NiAl2Mo3S8 in R3m; ML-r2SCAN; predicted volume deformation potential of the minimum direct band gap: 0.27 eV
AsV3N8 in P-1; ML-r2SCAN+U; predicted volume deformation potential of the minimum direct band gap: 0.61 eV